Machine-learning estimates, not calculations

As diffusing interstitially in garnet YAG (-1 charge state) was studied in ML-r2SCAN, where its migration barrier equals 0.7 eV.
A Se–vacancy defect pair (Se$_{O}$–Vac$_{La}$) in rhombohedral lanthanum aluminate was studied in estimated HSE06, where its association energy (Se$_{O}^{+2}$ + Vac$_{La}^{-3}$ → (Se$_{O}$-Vac$_{La}$)$^{-1}$, energy cost of separating the pair) equals 2.45 eV.
An Ag–Ti defect pair (Ag$_{Zr}$–Ti$_{Zr}$) in monoclinic zirconia (P2$_{1}$/c, no. 14) was studied in ML-estimated HSE06, where its association energy (Fermi level at the host's own trapped hole's level, energy cost of separating the pair) equals 0.12 eV.
Within surrogate HSE06, Cl on N's site next to interstitial H in BN (F-43m) (remark: shallow levels aren't counted) is found to have a charge-state transition level (+3/+1) referenced to the VBM of 1.87 eV.